These calculated values have been blurred a little, so none is exact.

For reference, the approximate r2SCAN meta-GGA migration barrier (in all three dimensions) for the Mg–vacancy pair moving on the B sublattice in BAs (F-43m, zinc-blende, 4- charge state) (remark: The guest and the vacancy have formal charges of one sign, so they may repel, and be kept together only by the definition; The r2SCAN search in 216 sites also met a path whose top is at only about 3.3 eV; The program warned of excitonic_instability at the lowest form or on the highest hop, so an electronic state may not be the lowest; At the highest saddle the closed shell isn't the lowest electronic state; In r2SCAN a state with 2 unpaired electrons is lower at the lowest form or the saddle, and no path was calculated in it) is about 3.5 eV.
We consider a-Al$_{2}$O$_{3}$ covered by crystalline Hf$_{3}$WN$_{4}$, with 4.5 O/nm² at the interface (remark: a learned potential made the glass), for which the approximate r2SCAN meta-GGA unrelaxed work of separation is about 5.1 J/m².
Checked the approximate r2SCAN meta-GGA lowest energy found relative to the nearest pair (charge -1, 4.42 Å apart) for N replacing O next to Ti replacing Hf in ferroelectric orthorhombic HfO$_{2}$ and got 0.29 eV.
As for the junction between InAlSb (In fraction 0.0625) and InAsSb (Sb fraction 0.0625) (substrate: GaSb(001)), the electron barrier from the first layer into the second with approximate HSE06 + SOC comes out at -1.22 eV.
What does approximate HSE06 hybrid DFT give for the segregation energy (from the interior of Si) of carbon occupying Ge or Si lattice sites at the interface of Si$_{0.5}$Ge$_{0.5}$ on (111)-oriented silicon (1.95×10¹⁴/cm²) (remark: the alloy is an ordered stand-in)? about -0.10 eV.
Within approximate r2SCAN meta-GGA, the energy relative to the main interface site (as an interstitial, in the interior of GaN) for H_i at the Al$_{0.25}$Ga$_{0.75}$N/GaN(0001) heterointerface (2.85×10¹⁴/cm²) comes to about 0.04 eV.
Question: For Si on Ga's site next to Ti on Ga's site in β-Ga2O3 (C2/m), what is the binding energy (positive if they attract) (Fermi level at the conduction band's bottom) in approximate HSE06 hybrid DFT? Answer: about -0.1 eV.
Going by approximate HSE06 hybrid DFT, the metastable transition level below conduction band (+5/+4) for C on O's site next to C on O's site in HfZrO4 (Pc, an ordered alloy) (remark: a level of C_O–C_O may be missing) should be about 5.04 eV.
